crystal	space group	functional	r2SCAN gap without the coupling [eV]
ZnPO2	P-1	ML-DFT (r2SCAN)	1.18